Formula, Symmetry, Functional, Remark, Result
Cs2PdPt2S4, Fmmm, ML-HSE06, -, estimated VBM–CBM gap 2.08 eV
amorphous SiO₂/HfO₂ stack with an oxide layer whose cations are 50% indium and 50% uranium, -, ML-r²SCAN, a learned potential made the glass; this method failed a lab check; the HfO2 is largely crystalline, shift in threshold voltage -0.130 V